Learned estimates of DFT results for materials that may not exist (not first-principles results).

When tetragonal Ag2Au2Cd(310) (P4/mbm) is calculated with ML-DFT (r2SCAN), the work function φ is 4.47 eV.

We ran ML-RPBE on monoclinic Zr2Cu4Al(010) (P21/m) and found that its ΔE_H (RPBE) is -0.78 eV.

When orthorhombic Zr2AlSn3(001) (Amm2) is calculated with an ML model of the study of adsorption in HSE06 (starting from r2SCAN+rVV10's structures), the CO adsorption energy (HSE06) is -1.05 eV.

When CuSnP (R-3m) is calculated with ML-r2SCAN+rVV10, the plasma energy is 5.05 eV.

When tetragonal Na2CuVS4(100) (I-42m) is calculated with ML-DFT (r2SCAN), the E_surf is 0.22 J m⁻².

We ran ML-DFT (r2SCAN) on monoclinic ErCuNi2Ge6 (P2/m) (remark: without LO-TO splitting) and found that its highest optical phonon frequency at Γ is 297 cm⁻¹.

When orthorhombic ZnSeO4(111) (Cmcm) is calculated with ML-r2SCAN+U, the E_surf is 0.50 J m⁻².

We ran ML-r2SCAN+rVV10 on the orthorhombic InGaN2(110) [wurtzite (10-10)]/cubic LaAlO3(110) interface (remark: this method failed a lab check) and found that its work per unit area to separate the interface into two free surfaces is 1.60 J m⁻².

When a-PO2.14N0.24 deposited on monolayer WSe2 is calculated with ML-r2SCAN with hybrid band edges (remark: a learned potential made the glass; this method failed a lab check), the electron tunneling barrier is 1.98 eV.

We ran ML-hybrid DFT (HSE06) on tetragonal Mn2Al3Cu3Ni12Ge3W (P4mm) and found that its predicted energy gap is 0.00 eV.

We ran an ML model of the study of adsorption in HSE06 (starting from r2SCAN+rVV10's structures) on the (100) surface of Ti4CdN6 (P-42m) and found that its CO adsorption energy (HSE06) is -1.24 eV.

When orthorhombic Ge7P6H10IO13 (Pna21) is calculated with ML-hybrid DFT (HSE06), the predicted energy gap is 3.40 eV.

When the neutral Pd vacancy in orthorhombic Al4ZnPd3 (Pmm2) (Pd-rich growth conditions) is calculated with ML-DFT (r2SCAN), the defect formation enthalpy ΔHf is 2.03 eV.

When the AgNbO3–KTaO3 heterointerface, strained to Ba0.5Sr0.5TiO3 (001) is calculated with an ML model of a dielectric-dependent hybrid with spin–orbit coupling (remark: this method failed a lab check), the CBO (second layer relative to the first layer) is 0.64 eV.

We ran ML-HSE06 with spin–orbit coupling on the InxGa1−xAs (x = 0.8125)–In0.1875Al0.8125As0.875Sb0.125 heterointerface, strained to InP (110) (remark: this method failed a lab check) and found that its CBO (second layer relative to the first layer) is 0.93 eV.

When a N dopant on a C site in monoclinic C2ZnSiSe2O2 (C2) is calculated with ML-r2SCAN with HSE06 band edges (remark: further charges may be stable), the (+/0) donor level above the valence band is 0.92 eV.

We ran ML-r2SCAN+rVV10 on trigonal Zr3I2Cl4 (P3m1) and found that its effective mass of a hole (m*h) is 0.67 mₑ.

We ran ML-r2SCAN+U on the (10-14) surface of BeZnCr2Te4O15 (R-3m) and found that its E_surf is 0.68 J m⁻².

We ran ML-DFT (r2SCAN) on tetragonal Ce3Zr2Ti2Al10Pt (I4/mmm) and found that its plasma energy is 2.09 eV.

We ran ML-r2SCAN+U on triclinic Fe12AsO4(PO4)7 (P1) and found that its compression modulus is 94 GPa.

When tetragonal Ca10InNb5O24 (P42/m) is calculated with ML-DFT (r2SCAN), the shear modulus is 70 GPa.

When Ca3Ni2Al2 (Pbcm) is calculated with ML-DFT (r2SCAN), the E_f is -0.32 eV/atom.

When TaSe2/monolayer WSi2N4 is calculated with ML-r2SCAN+rVV10, the work of separation without relaxation is 0.31 J m⁻².

We ran ML-r2SCAN+rVV10 on the Al(111)/ZrO2(100) (polar orthorhombic hafnia structure) interface (remark: this method failed a lab check) and found that its reversible work per unit area to separate the interface into two free surfaces is 1.35 J m⁻².